Estimates, from a fitted model

Columns: ML-estimated band gap [eV]; ML-estimated formation enthalpy [eV/atom]; ML-estimated linear thermal expansion coefficient [×10⁻⁶ K⁻¹]
Br22Cd6ClPbRb9 3.5, -1.5, 31.2
Sb0.9Tb0.1SI 1.8, -0.45, 22.8
Cs2Sn0.95In0.1I5.9 1.2, -1.1, 38.0
Ga0.1TePb0.9 0.38, -0.36, 20.4
Ba3K2S8Sn2 (Aea2, no. 41) 2.9, -1.6, 18.7
Ge0.01Te0.02Pb0.98Se0.99 0.21, -0.49, 19.5
MgSc2Se3.97S0.03 2.3, -1.8, 8.9
CeOS 2.2, -3.0, 12.8